Surrogate-model predictions for possibly hypothetical materials

* trigonal ReMo2 [#164]: ML-GGA-PBEsol bulk modulus 319 GPa
* (110)-oriented monoclinic BiTlBr4 surface [#15]: ML-r2SCAN+rVV10 surface energy 0.17 J/m²
* rhombohedral germanium monosulfide [#148]: ML-HSE predicted band gap 1.28 eV
* tetragonal Zn4ScLa3 [#123], neutral lanthanum vacancy (V_La), La-rich: ML-r²SCAN formation energy 1.85 eV